Estimates for ideal, clean interfaces

Q: What does ML-r2SCAN+rVV10 give for Cu3Au(111)/Ti-ended PbTiO3(100) (remark: this method failed a lab check: a work of adhesion's change between two substrates)?
A: The W_sep is 1 J/m2.

Task: estimate the ML-r2SCAN+rVV10 result for I-4 Zr3Te(101) on a Fm-3m LiF(100) substrate (remark: this method failed a lab check: work of separation).
Answer: W_sep 0.4 J/m2

Q: What does ML-r2SCAN+rVV10 give for Pm-3m VRh3(100) on a Pm-3m ScRh3(100) substrate?
A: The W_sep is 6.6 J/m2.

Task: estimate the ML-r2SCAN+rVV10 result for P-3m1 Ta2C(0001) on P21/c ZnAs2(100) (remark: this method failed a lab check: work of separation).
Answer: W_sep 2.2 J/m2

Q: What does ML-r2SCAN+rVV10 give for C2/m Ti8Se3(001) on a Fm-3m NbN(100) substrate?
A: The W_sep is 2.6 J/m2.

Q: What does ML-r2SCAN+rVV10 give for I4/mmm Ca2ZnN2(110) on a Pna21 ZnGeN2(100) substrate?
A: The W_sep is 1.6 J/m2.

Task: estimate the ML-r2SCAN+rVV10 result for Pm-3m LaPd3(100) on a R-3m Bi2Se3(0001) substrate (remark: this method failed a lab check: work of separation).
Answer: W_sep 1.5 J/m2

Task: estimate the ML-r2SCAN+rVV10 result for Fd-3m ScNi2(100) on a Pm-3m NiAl(110) substrate.
Answer: W_sep 3.6 J/m2

Task: estimate the ML-r2SCAN+rVV10 result for Fd-3m LiZn(111) on a Fm-3m NiSi2(111) substrate.
Answer: W_sep 1.7 J/m2

Q: What does ML-r2SCAN+rVV10 give for Cmmm BiTi8O7(010) on a R32 Ni3Se2(10-11) substrate?
A: The W_sep is 1.1 J/m2.

Task: estimate the ML-r2SCAN+rVV10 result for P6/mmm YSi2(10-10) on a R-3m Ti5Al2C3(0001) substrate.
Answer: W_sep 3.6 J/m2

Task: estimate the ML-r2SCAN+rVV10 result for Cmcm TiSi2(001) on P6/mmm ThNi2(10-10).
Answer: W_sep 4.5 J/m2